Machine-learning estimates, not calculations

ferroelectric orthorhombic HfO2, (K_Hf + Ta_Hf) complex | ML-predicted HSE06 | pair binding energy (K_Hf (q = -3) + Ta_Hf (q = -4) → (K_Hf-Ta_Hf) (q = -7), energy released on pairing) -1.24 eV
4H-SiC (space group P63mc), Ga on Si's site next to interstitial Si | surrogate HSE06 | pair binding energy (neutral pair from neutral constituents, energy released on pairing) 2.88 eV